Neural-network predictions:

Calculations on CdCl9K3Mn2 (space group P-3m1) with ML-r2SCAN+U+rVV10 yield a hole eff. mass of 2.22 m_0.
Calculations on N5UY4 (space group I4/m) with ML-r2SCAN meta-GGA yield a bulk modulus B of 174 GPa.
Calculations on GeO8SiTiZn2 (space group P-1) with ML-r2SCAN meta-GGA yield a shear elastic modulus of 55 GPa.
Calculations on LaBr2In (space group R-3m) with ML-r2SCAN meta-GGA yield a plasma energy ħω_p of 2.44 eV.
Calculations on In3SiSn4W3 (space group R-3m) with ML-r2SCAN meta-GGA yield a plasma energy ħω_p of 3.16 eV.
With an ML model of the study of adsorption in HSE06+D4 (starting from r2SCAN's structures), we obtain for the (210) surface of ZrNiAu (space group Pnma) an energy of adsorption of oxygen from D4-corrected HSE06 of -1.43 eV.
With ML-r2SCAN+rVV10, we obtain for Fm-3m HoS(100) on P-3m1 ZrS2(0001) (remark: this method failed a lab check) a W_sep of 1.43 J m⁻².
With ML-r2SCAN+rVV10, we obtain for Ba6Ni2ScSn2 (space group P4_2/nnm) a formation enthalpy of -0.34 eV per atom.